# Output of a DFT surrogate (not calculations)

We ran ML-r²SCAN on Ba3Zn3(TeO6)(VO4)2 (P321) and found that its total intensity of the IR-active modes is 15131 km/mol.

We ran ML-r2SCAN+rVV10 on Mn2CrSbS6 (C2/c) and found that its max. atomic moment is 4.0 μB.

We ran ML-HSE06 on Ba3SrSb2O9 (P-3m1) and found that its estimated SOC-corrected minimum direct gap is 2.86 eV.

When Pr2RhPt3 (Pbcn) is calculated with ML-r²SCAN, the imaginary part of the interband dielectric function at 2 eV is 25.1.

We ran ML-r2SCAN+rVV10 on C16H13ReAtNTe (P-1) and found that its electron effective mass mn* (density of states) is 6.8 m₀.

When CdHf3O4F6 (Fm-3m) is calculated with ML-r²SCAN, the vibrational free energy at 600 K is -65 meV per atom.

We ran ML-r2SCAN with HSE06 band edges on a Pt_Si center in Ag4CdSi2S7 (Cc) (growth conditions giving the lowest defect formation energy) (remark: further charges may be stable) and found that its ΔEf(q = 0) with the Fermi energy at the VBM is 1.73 eV.

We ran ML-r2SCAN+rVV10 shifted to the HSE06 gap on NaSnP (P6_3mc) and found that its refractive index n (λ = 589 nm) is 3.69.

We ran ML-r²SCAN on Ca2GaNbO6 (P-1) (T = 300 K) and found that its phonon thermal diffusivity is 1.61 mm²/s.

We ran ML-r²SCAN on CaV4Se8 (R-3m) and found that its volume is 23.6 Å^3/atom.

We ran ML-r²SCAN on Ca2SnReO6 (I4/m) and found that its magnetic moment is 0.000 μB per atom.

We ran ML-r2SCAN+U shifted to the HSE06 gap on FrNiAlF6 (Imma) and found that its ideal solar cell efficiency η (thickness L = 0.5 μm, direct absorption) is 0.0 %.